Output of a DFT surrogate for known or invented materials:

ML-DFT (r2SCAN) gives Mg2TeS [P-4m2, #115] (at 300 kelvin) a kL (no isotope scattering) of 12.5 W/m·K. ML-r²SCAN+rVV10 predicts that Na2CdSnS4 [Pmn21, #31] has a directionally averaged lattice thermal conductivity κl at room temperature for a monoisotopic composition (Peierls–Boltzmann equation, r2SCAN) of 2.10 W/m·K.